# Surrogate-model predictions for known or invented materials (not simulated directly)

We ran ML-r2SCAN+rVV10 and r2SCAN on RbYTe2 (R-3m, no. 166) and found that its highest longitudinal-optic (LO) polar mode frequency is 189 1/cm. We ran ML-r2SCAN+rVV10 and r2SCAN on Sr3CaS4 (Cmmm, no. 65) and found that its highest longitudinal-optic (LO) polar mode frequency is 309 1/cm. We ran ML-DFT (r2SCAN) on fergusonite NdNbO4 and found that its highest longitudinal-optic (LO) polar mode frequency is 833 1/cm. When Cs2MoS4 (Pnma, no. 62) is calculated with ML-r2SCAN+rVV10 and r2SCAN, the highest longitudinal-optic (LO) polar mode frequency is 502 1/cm. When Hf2Ti2CuNiO10 (P-1) is calculated with ML-r2SCAN and HSE06, the highest longitudinal-optic (LO) polar mode frequency is 835 1/cm. When Ag3TaO2S2 (Cmm2, no. 35) is calculated with ML-r2SCAN and r2SCAN+rVV10, the highest longitudinal-optic (LO) polar mode frequency is 819 1/cm. When GdZrAlO5 (Pnma, no. 62) is calculated with ML-r2SCAN and HSE06, the highest longitudinal-optic (LO) polar mode frequency is 842 1/cm. We ran ML-DFT (r2SCAN) on KTlRe2O8 (P2_1, no. 4) and found that its highest longitudinal-optic (LO) polar mode frequency is 1024 1/cm. When NaDyO2 (Pnma, no. 62) is calculated with ML-DFT (r2SCAN), the highest longitudinal-optic (LO) polar mode frequency is 608 1/cm. We ran ML-r2SCAN+U and PBEsol+U on Li3Cr2TiO6 (P-1, no. 2) and found that its highest longitudinal-optic (LO) polar mode frequency is 733 1/cm. We ran ML-r2SCAN and r2SCAN+rVV10 on Sc2ZnCdTe3Se4 (C2/c, no. 15) and found that its highest longitudinal-optic (LO) polar mode frequency is 286 1/cm. We ran ML-r2SCAN and HSE06 on Na2Zn3Ge4O12 (P-1, no. 2) and found that its highest longitudinal-optic (LO) polar mode frequency is 908 1/cm. When HgAl3Te4 (Pmn21) is calculated with ML-r2SCAN and r2SCAN+rVV10, the highest longitudinal-optic (LO) polar mode frequency is 359 1/cm. We ran ML-r2SCAN and r2SCAN+rVV10 on AgScSe2 (R-3m, no. 166) and found that its highest longitudinal-optic (LO) polar mode frequency is 293 1/cm. We ran ML-DFT (r2SCAN) on Al2SbP (P1, no. 1) and found that its highest longitudinal-optic (LO) polar mode frequency is 443 1/cm. We ran ML-DFT (r2SCAN) on Li2PdSn2O7 (Imma) and found that its highest longitudinal-optic (LO) polar mode frequency is 721 1/cm.